formula	space group	case	method	remark	result
Re	#194	single germanium impurity atom	ML-r²SCAN	-	heat of solution from its element 0.62 eV
Im-3m W(100) on Fm-3m ZnO(100), fit 2	-	-	ML-r²SCAN+rVV10 with HSE06 band edges	this method failed a lab check	electron barrier -0.23 eV
junction between In0.125Ga0.875As0.6875P0.3125 and In0.875Ga0.125As0.8125P0.1875, (001) orientation, at the in-plane lattice constant of GaAs	-	-	ML-HSE06 + SOC	this method failed a lab check	electron barrier from the first layer into the second -0.52 eV
face-centered cubic Au	-	single barium impurity atom	ML-r²SCAN	-	heat of solution from its element -0.27 eV